Machine-learning estimates, not calculations

| crystal | functional | remark | work of separation [J/m²] |
|---|---|---|---|
| Fm-3m NdSb(100) on Im-3m V(100) | estimated r²SCAN+rVV10 | - | 2.2 |
| AuZn(100) (Pm3̄m)/Co₂FeAl(110) (Fm3̄m) | estimated r²SCAN+rVV10 | - | 3.1 |
| Cu3Au(111) on YPO4(100) (zircon structure) | estimated r²SCAN+rVV10 | this method failed a lab check: a work of adhesion's change between two substrates | 0.7 |
| Co₂FeGa(100) (Fm3̄m)/indium phosphide (110) (F4̄3m) | estimated r²SCAN+rVV10 | this method failed a lab check: work of separation | 2.5 |
| hafnium(0001) (P6₃/mmc)/Ca₄P₂O(001) (I4/mmm) | estimated r²SCAN+rVV10 | this method failed a lab check: work of separation | 1.4 |
| chromium dioxide (110) (P4₂/mnm)/silver cobalt oxide (101̄0) (P6₃/mmc) | estimated r²SCAN+rVV10 | this method failed a lab check: work of separation | 1.2 |
| Fd-3m Si(110) on Cmcm Sr2Ta2O7(010) | estimated r²SCAN+rVV10 | - | 1 |
| titanium monoboride (001) (Pnma)/iron trigallide (001) (P4₂/mnm) | estimated r²SCAN+rVV10 | this method failed a lab check: work of separation | 3.8 |
| LaRh₂(111) (Fd3̄m)/Cu₃Sn(100) (Pmmn) | estimated r²SCAN+rVV10 | - | 2.6 |
| Imma BaAg2(112) on Pnnm CuSe2(101) | estimated r²SCAN+rVV10 | - | 1.7 |
| TaRu(110) (P4/mmm)/cobalt disilicide (111) (Fm3̄m) | estimated r²SCAN+rVV10 | - | 4.4 |
| Ta₂AlC(0001) (P6₃/mmc)/tantalum ditelluride (201̄) (C2/m) | estimated r²SCAN+rVV10 | - | 1.8 |
| P-3m1 Pd3P2S8(0001) on Cmcm CaSO4(100) | estimated r²SCAN+rVV10 | - | 0.1 |
| silica(100) (P4₁2₁2)/magnesium stannide (110) (Fm3̄m) | estimated r²SCAN+rVV10 | - | 2.8 |
| lead(100) (Fm3̄m)/hafnium oxide (100) (Pca2₁) | estimated r²SCAN+rVV10 | this method failed a lab check: work of separation | 0.5 |
| holmium monosulfide (100) (Fm3̄m)/iron(II,III) oxide (100) (Fd3̄m) | estimated r²SCAN+rVV10 | - | 2.1 |
| Fm-3m Co(111) on P63mc ZnS(10-10) [4H polytype] | estimated r²SCAN+rVV10 | this method failed a lab check: work of separation | 1.4 |
| tungsten carbide (112̄0) (P6̄m2)/ScPt₃(111) (Pm3̄m) | estimated r²SCAN+rVV10 | - | 4.8 |
| Cr₅B₃(001) (I4/mcm)/La₂TiO₅(100) (Pnma) | estimated r²SCAN+rVV10 | this method failed a lab check: work of separation | 2.3 |
| Fd-3m TiW(110) [bcc (110)] on P213 FeSi(110) | estimated r²SCAN+rVV10 | this method failed a lab check: work of separation | 4.8 |
| B₁₃C₂(011̄5) (R3̄m)/chromium(100) (Im3̄m) | estimated r²SCAN+rVV10 | - | 4.3 |
| molybdenum ditelluride (0001) (P6₃/mmc)/titanium trisulfide (101̄) (P2₁/m) | estimated r²SCAN+rVV10 | - | 0.3 |
| barium zinc oxysulfide (011) (Cmcm)/CaZn₂P₂(0001) (P3̄m1) | estimated r²SCAN+rVV10 | - | 0.8 |
| holmium monosulfide (100) (Fm3̄m)/yttrium diboride (112̄0) (P6/mmm) | estimated r²SCAN+rVV10 | - | 1.8 |